Neural-network predictions for known or invented materials (not simulated directly).

| crystal | space group | theory | remark | result |
|---|---|---|---|---|
| LiScNpS4 | P21/c | ML-r2SCAN+rVV10 | without LO-TO splitting | highest Γ-point phonon frequency 380 cm-1 |
| NbN(110)–Pd(111) interface | - | ML-r2SCAN+rVV10 | this method failed a lab check | ideal work of separation 3.70 J/m2 |